Estimated by a model fitted to DFT

At the estimated r²SCAN+rVV10 level, P63/mmc TaS2(0001) with a Cmcm TaB(111) overlayer shows a work of interfacial separation of 1.85 J/m².